In0.4375Ga0.5625As0.5P0.5/In0.9375Ga0.0625P on GaAs(001) by ML-HSE06 + spin-orbit coupling (remark: this method failed a lab check) → valence band offset (first layer relative to the second layer) 0.18 eV
GaAs₁₋ₓSbₓ (x = 0.125)/InₓAl₁₋ₓP (x = 0.75) heterojunction on Al₀.₀₆₂₅Ga₀.₉₃₇₅As₀.₄₃₇₅P₀.₅₆₂₅(001) by ML-HSE06 + spin-orbit coupling (remark: this method failed a lab check) → valence band offset (first layer relative to the second layer) 0.77 eV
Hg0.5Zn0.0625Mg0.4375S0.4375Te0.5625/GaAs on InP(001) by ML-HSE06 + spin-orbit coupling (remark: this method failed a lab check) → valence band offset (first layer relative to the second layer) -0.36 eV
In₀.₀₆₂₅Ga₀.₉₃₇₅As₀.₈₁₂₅P₀.₁₈₇₅/In₀.₅Ga₀.₅P₀.₇₅Sb₀.₂₅ heterojunction on InP(001) by ML-HSE06 + spin-orbit coupling (remark: this method failed a lab check) → valence band offset (first layer relative to the second layer) 0.08 eV